Values estimated by a neural network for possibly hypothetical materials

With ML-HSE06, we obtain for Ca2AuN (R3m) an estimated electronic band gap of 1.0 eV.
Calculations on 2L-BiTe2 with ML-r²SCAN+rVV10 (remark: this method failed a lab check) yield a separation work of 0.35 J m⁻².
With ML-r²SCAN, we obtain for the (01-12) surface of Zr7VNi (R3) a surface energy of 1.7 J m⁻².
Calculations on anhydrous magnesium chloride (#176) with ML-r²SCAN+rVV10 yield a hole effective mass mh* of 3 mₑ.
Calculations on a single Te ↔ Mg site swap in Mg2O5Te (#63) (charge: 0) with ML-r²SCAN yield a formation energy of a close antisite pair of 3.0 eV.
With ML-r²SCAN+rVV10 with HSE06 band edges, we obtain for the interface between Rh(001) and BaWO4(101) an electron Schottky barrier of 2.5 eV.
With ML-r²SCAN+rVV10, we obtain for Fr2USe2S2 (C2/m) a conduction-band effective mass of 8 mₑ.
With ML-r²SCAN, we obtain for a-Nb0.38Al0.33Ti0.29O2.025 (remark: a learned potential made the glass) a static relative permittivity εr of 19.
Calculations on the Nb_Hf defect in hafnium(IV) oxide (#14) with ML-r²SCAN (remark: further charges may be stable) yield a (0/+1) level relative to the valence band maximum of 3.6 eV.
Calculations on amorphous SiO2/HfO2 with an oxide layer of 50% Lu and 50% Ca with ML-r²SCAN (remark: a learned potential made the glass; this method failed a lab check; the HfO2 is largely crystalline) yield a Vt shift of -0.59 V.
With ML-HSE06, we obtain for CdHg3S2Te2 (#5) an estimated electronic band gap of 0.5 eV.
With ML-HSE06, we obtain for the (001) surface of SrPbLaFeO6 (P21) (from the bulk band edges) a VBM depth below vacuum of 5.3 eV.
With ML-r²SCAN, we obtain for Y6Al3Ru2Rh4 (Immm) a formation energy of -0.8 eV atom⁻¹.
Calculations on CoO4V (#20) with ML-r²SCAN+U yield a formation energy of -1.8 eV atom⁻¹.
With ML-RPBE, we obtain for the (102) surface of Mg3ZrPt4 (P4/mmm) an adsorption energy of atomic nitrogen at the GGA-RPBE level of -0.3 eV.
Calculations on PbSc2Te4 (#62) with ML-r²SCAN+rVV10 yield a hole effective mass mh* of 0.5 mₑ.